# Estimates from a network trained on simulations for real and hypothetical materials

According to ML-r²SCAN+rVV10 with HSE06 band edges, Hf3Ge2 (110)/hexagonal BN (0001) (remark: this method failed a lab check) has an electron Schottky barrier of 2.1 eV. At the ML-r²SCAN level, Ca2ScGaSe5 (space group Cmc21) shows a bulk elastic modulus of 45 GPa. At the ML-r²SCAN+rVV10 level, C6H16I2N2S (space group C2/c) shows an electron effective mass m* of 3 m0. At the ML-r²SCAN level, Hf2RuGa8 (space group P4/mmm) shows a bulk elastic modulus of 116 GPa.